Estimated by a model fitted to DFT

When Cd on the Hf sublattice next to substitutional Si on the O site in baddeleyite-type HfO2 is calculated with surrogate HSE06, the binding energy of the -2 complex is 0.93 eV.